Estimates, from a fitted model

For each compound: ML-estimated heat of formation [eV/atom]; ML-estimated Debye temperature θ_D [K]
SnS2Cl12 | -0.52, 149
CuTe6Se13 (No. 148) | -0.01, 172
La4S5 | -2.4, 275
C0.75Co0.2Fe0.8O2 | -1.4, 462
PbNi (No. 221) | -0.01, 201
Ti5Sn4 | -0.48, 340
Ni2As6O15 | -1.4, 429
ZrNb2 | -0.05, 201
GaNa | -0.17, 262
ReCaO4 | -2.4, 351
Fe2SO2 | -1.2, 384
ScMnZn2Pt | -0.58, 285
Ni3F | -0.67, 425
GaZrDy | -0.55, 289
LuAlS3 | -1.8, 275
Ge7B3 | 0.06, 425